According to ML-r2SCAN+rVV10 with HSE06 band edges, a cubic Pt(110) contact to tetragonal Cu₂CdSiTe₄(001) (remark: this method failed a lab check) has an electron barrier of 0.67 eV.
According to ML-r2SCAN+rVV10, C8H12NiN2O4S (space group Pmc21) has a mean electron mass of 13.3 electron masses.
At the ML-r2SCAN+rVV10 level, amorphous Ca39Al25Si25B11 oxide (remark: a learned potential made the glass) shows a formation energy of -3.18 eV/atom.
At the ML-r2SCAN level, W–Mo–Ta glass (47 at.% W, 45 at.% Mo and 8 at.% Ta) (remark: a learned potential made the glass) shows a density of 14.64 g/cm³.
According to ML-r2SCAN, the neutral germanium vacancy in MgGeO₃ (space group C2/c, #15) (Ge-rich limit) has a defect formation energy of 9.09 eV.
At the ML-r2SCAN+U level, Cd2Ga3CrO8 (space group C2/m) shows an energy of formation of -1.98 eV per atom.
According to ML-r2SCAN, Si(110) with an Ag₃Sb overlayer, with C segregated at the interface has an interface energy of 1.04 J/m².
At the ML-r2SCAN+rVV10 with HSE06 band edges level, single-layer PdS₂ on a ZrSiTe electrode (remark: this method failed a lab check) shows an electron barrier of 0.93 eV.
At the ML-r2SCAN level, the (110) surface of Y2SiO4S (space group Pbcm) shows a surface energy of 1.07 J/m².
According to ML-r2SCAN+rVV10, CuZn(110)/Li-terminated γ-LiAlO2-type LiAlO₂(101) (remark: this method failed a lab check) has a work of separation of 0.62 J/m².
At the ML-r2SCAN level, ZrCo4PbS4O4 (space group C2/m) shows a mean electron mass of 3.1 electron masses.
At the ML-r2SCAN level, Nb₂ScO (space group Cmcm, #63) (remark: without LO-TO splitting) shows a top optical phonon of 475 cm⁻¹.
At the ML-r2SCAN+rVV10 level, Pd₃S₃Br(101̄1) (space group R3̄, #148) shows a work function of 5.59 eV.
According to ML-r2SCAN, Hf₂LiSb(101̄0) (space group P6₃/mmc, #194) has a surface energy of 1.13 J/m².
At the ML-r2SCAN level, Ta₂AgGe₂ (space group P4/mbm, #127) shows an energy of formation of -0.02 eV per atom.
At the ML model of a dielectric-dependent hybrid + spin-orbit coupling level, the interface of K₀.₅Ag₀.₅NbO₃ with BaSnO₃ on KNbO₃(001) (remark: this method failed a lab check) shows an electron barrier from the first layer into the second of 0.13 eV.
At the ML-r2SCAN+rVV10 with HSE06 band edges level, a hydrogen interstitial in Al₂Te₅ (space group C2/m, #12) (at the allowed chemical potentials that minimize its formation energy) (remark: further charges may be stable) shows a formation energy with Fermi level in mid gap of 1.36 eV.
At the ML-r2SCAN level, Sn3Cr on amorphous ZrO2 (remark: a learned potential made the glass) shows a unrelaxed work of separation of 0.60 J/m².
At the ML-r2SCAN level, Sr3Ca3Bi2Te6S6 (space group P21/m) (remark: without LO-TO splitting) shows a top optical phonon of 309 cm⁻¹.
According to ML-r2SCAN, amorphous Mn–W–P–N (48 at.% Mn, 17 at.% W, 18 at.% P and 17 at.% N) (remark: a learned potential made the glass) has a formation energy of -0.16 eV/atom.
At the ML-r2SCAN with HSE06 band edges level, InAlAs₂(001) with a PdZn overlayer (remark: this method failed a lab check) shows an electron barrier of 0.59 eV.
At the ML-r2SCAN with HSE06 band edges level, Cr on Zn's site in CdZn4Se5 (space group R3m) (remark: further charges may be stable) shows a transition level above valence band (0/-1) of 1.87 eV.
At the ML-r2SCAN+U level, CrP₃S₉(010) (space group P2₁/c, #14) (from the bulk band edges) shows an ionization potential of 6.53 eV.
At the ML-HSE06 level, K₄Ni₃F₁₀ (space group Cmce, #64) shows an estimated band gap of 6.20 eV.
At the ML-HSE06 + spin-orbit coupling level, the interface of Zn₀.₁₂₅Cd₀.₁₈₇₅Mg₀.₆₈₇₅Se with InP on GaAs(001) (remark: this method failed a lab check) shows an electron barrier from the first layer into the second of -0.37 eV.
At the ML-r2SCAN with hybrid band edges level, amorphous La0.7Si0.3O1.65 on 4H-SiC (remark: a learned potential made the glass; this method failed a lab check) shows an electron barrier of 1.24 eV.
According to ML-r2SCAN+rVV10 with HSE06 band edges, a cubic FeCo(110) contact to orthorhombic BaMgF₄(010) (remark: this method failed a lab check) has an electron barrier of 2.85 eV.
According to ML-r2SCAN, the (010) surface of TmLu2BO6 (space group Pmn21) has a surface energy of 1.25 J/m².
According to ML-r2SCAN+rVV10, amorphous ZrTiBaOx (Zr:Ti:Ba = 57:37:6) (remark: a learned potential made the glass) has a Young's modulus of 123 GPa.
According to ML-r2SCAN+rVV10, C15H13MnTaS5 (space group P-1) has an estimated band gap of 0.90 eV.
At the ML-r2SCAN+rVV10 level, ordered MgGeAs₁.₅P₀.₅ (space group C2, #5) shows a hole mass of 0.39 m_e.
At the ML-r2SCAN+rVV10 level, amorphous TaWTiOx (Ta:W:Ti = 50:42:8) (remark: a learned potential made the glass) shows a density of 6.20 g/cm³.